A fitted model's guesses.

crystal, symmetry, theory, remark, predicted E_gap [eV]
Cs2Rb2MgIn2As4, "Pm, #6", ML-HSE06, -, 1.2
Sr7Hf6Ir2N4O12, "Pnma, #62", ML-HSE06, -, 1.7
Sr5Dy3Mn3Ti5O24, "P1, #1", ML-HSE06, 4f levels left out, 2.0
Rb4Y3US8, "R-3m, #166", ML-HSE06, -, 1.0
Ca3Rh2Ge3O12 garnet, -, ML-HSE06, -, 3.7
Li5Zr3S8, "R-3m, #166", ML-HSE06, -, 0.0
Sc3N2H3, R-3m, ML-HSE06, -, 0.1
Ca10O(AsO4)6, "P-6, #174", ML-HSE06, -, 4.0
Sr4Ni2WSO12, "P21/c, #14", ML-HSE06, -, 4.1
Na2ZnGe2O6, "P1, #1", ML-HSE06, -, 4.6
CsBi2Mo2W2S19, "I4/m, #87", ML-evGW0, -, 1.8
Cs7AgHg3I10F2, "Pm, #6", ML-HSE06, -, 2.6
Cu3Se2Te, "P-31m, #162", ML-HSE06, -, 0.0
CsRb3Ag2Sb2, "Pm, #6", ML-HSE06, -, 1.7
Rb3Sc3TiS8, "R-3m, #166", ML-HSE06, -, 2.0
Mg2As2PdRh, "P4/mmm, #123", ML-HSE06, -, 0.0
LiGaSi2O6 clinopyroxene, "C2/c, #15", ML-HSE06, -, 6.6
NiMg14ZnO16, "Pmmm, #47", ML-HSE06, -, 5.1
Ca18Co10Pt4N25, "Pbcm, #57", ML-HSE06, -, 0.3
Cs2Ba2SbP, "Cmm2, #35", ML-HSE06, -, 1.4
AgSe3Cl, "Pmna, #53", ML-HSE06, -, 2.2
K3Sc3PoSe5, "P21/m, #11", ML-HSE06, -, 1.5
RbSr5LuV3O12F5, "P63/m, #176", ML-HSE06, -, 5.4
BaRa3Hf2O7S, Cmmm, ML-HSE06, -, 4.0
Ba4LiAg3Sb4, "R3c, #161", ML-HSE06, -, 0.8
Rh5Ge2Si, "Pbam, #55", ML-HSE06, -, 0.0
K2Zn6CdSe4S4, "C2, #5", ML-HSE06+D3, -, 2.7
K2MgI4, "I4/mmm, #139", ML-GW (G₀W₀@r2SCAN), -, 5.3
Nd2O2Te, "P-3m1, #164", ML-HSE06, 4f levels left out, 1.7
InGaSe10, P2/m, ML-HSE06, -, 1.2
Sr2RuF8, Cm, ML-HSE06, -, 2.8
LiAcTi2N4, Cm, ML-HSE06, -, 1.8